Surrogate-model predictions for materials that may not exist (not simulated directly):

With ML-r2SCAN meta-GGA, we obtain for tetragonal AgAu₄Mg₅ (P4/mmm) a solar energy absorption of an opaque layer of 15 %.

Calculations on a Hf(0001)/MoB(112) (α-MoB type) stack with ML-r2SCAN+rVV10 (remark: this method failed a lab check) yield a work of adhesion (lesser of the work of separation and twice the metal surface energy) of 4.4 J m⁻².